K2PdH6 (space group Fm-3m, no. 225)
functional: ML-LDA
predicted min. direct gap: 3.4 eV

BeZn3O4 (space group R3m)
functional: ML-r2SCAN+rVV10
predicted min. direct gap: 1.7 eV

Bi2AlSe4Br (space group C2/m, no. 12)
functional: ML-HSE06
predicted min. direct gap: 2.1 eV

PaO2 (space group P-4)
functional: ML-r2SCANh
predicted min. direct gap: 0.9 eV